According to ML-HSE06, C13H11BrF3NO4 (space group P-1) has an electronic permittivity of 2.65.
At the ML-r2SCAN level, Al4Si3O12 (space group Pnma) shows an electronic permittivity by r2SCAN of 2.65.
At the ML-r2SCAN level, Rb3SiF7 (space group Cm) shows an electronic permittivity of 1.94.
At the ML-HSE06 level, Y2Al3S2F13 (space group Pnma) shows an electronic permittivity of 2.39.
According to ML-HSE06, Rb2SrV4O12 (space group P4/nbm) has an electronic permittivity of 2.96.
At the ML-r2SCAN level, Cs6Pd2Se4S7 (space group Pm) shows an electronic permittivity of 4.36.
According to ML-r2SCAN, LaBP3 (space group P21/c) has an electronic permittivity of 11.6.
According to ML-r2SCAN, BaHfZr3O9 (space group P-6c2) has an electronic permittivity of 4.12.
At the ML-r2SCAN level, CaV4ZnO12 (space group Immm) shows an electronic permittivity by r2SCAN of 4.14.
According to ML-r2SCAN and r2SCAN+rVV10, CdZn2BeTe4 (space group Cmce) has an electronic permittivity of 7.59.
At the ML-HSE06 level, Rb2BO3 (space group Cm) shows an electronic permittivity of 2.36.
At the ML-HSE06 level, NaMgBr3 (space group R-3) shows an electronic permittivity of 3.02.
According to ML-HSE06, Ba3GeW2O9 (space group Pnma) has an electronic permittivity of 5.71.
According to ML-HSE06, CdZn3Te4 (space group Pmn21) has an electronic permittivity of 7.20.
According to ML-r2SCAN, ZnAsO3F (space group P-1) has an electronic permittivity of 3.08.
At the ML-r2SCAN level, Rb4Dy3InW8O32 (space group P3221) shows an electronic permittivity of 3.09.